Surrogate-model predictions

At the estimated r2SCAN+rVV10 level, the Ta2B(001)/TiAl(001) interface shows a work per unit area to separate the interface into two free surfaces of 5.7 J m-2.

According to estimated r2SCAN+rVV10, the TiGa3(112)/ScPt3(110) interface has a work per unit area to separate the interface into two free surfaces of 4.02 J m-2.

According to estimated r2SCAN+rVV10, the K2Te(111)/LaGaO3(110) interface has a work per unit area to separate the interface into two free surfaces of 0.67 J m-2.

According to estimated r2SCAN+rVV10, the HgIn(10-14)/Cu(111) interface has a work per unit area to separate the interface into two free surfaces of 1.98 J m-2.

According to estimated r2SCAN+rVV10, the Ni3Si(110)/LaRh(010) interface has a work per unit area to separate the interface into two free surfaces of 2.93 J m-2.

According to estimated r2SCAN+rVV10, Fm-3m Rb2Se(110) on Pbam Bi2Al4O9(010) has a work per unit area to separate the interface into two free surfaces of 0.68 J m-2.

At the estimated r2SCAN+rVV10 level, the CuAlS2(110)/GdAlO3(001) interface shows a work per unit area to separate the interface into two free surfaces of 1.79 J m-2.

At the estimated r2SCAN+rVV10 level, Pm-3m TiIr3(100) on I41/amd Sn(110) shows a work per unit area to separate the interface into two free surfaces of 3.39 J m-2.